# Predictions of a model fitted to DFT for known or invented materials (not first-principles results)

When a-Si-Ta-Y-O-N (cation ratio Si:Ta:Y = 63:33:4, N/(N+O) = 0.36) is calculated with an ML model of a learned potential, the density ρ is 4.62 g cm⁻³.
When ML ZrS3/VN (100) is calculated with ML-r2SCAN+rVV10 with HSE06 band edges (remark: this method failed a lab check), the Schottky barrier to the conduction band is 0.03 eV.